formula  functional  remark  Schottky barrier to the conduction band [eV]
tetragonal WSi<sub>2</sub>(110) on top of spinel MgIn<sub>2</sub>S<sub>4</sub>(100), fit 2  ML-r2SCAN+rVV10 with HSE06 band edges  this method failed a lab check  0.43
rhombohedral PdCoO<sub>2</sub>(0001) on top of antifluorite Li<sub>2</sub>O(111)  ML-r2SCAN+rVV10 with HSE06 band edges  this method failed a lab check  3.12